rhombohedral MgS5Zn4 (R3m) was studied in ML-r²SCAN and r²SCAN+rVV10, where its static dielectric constant κ equals 8.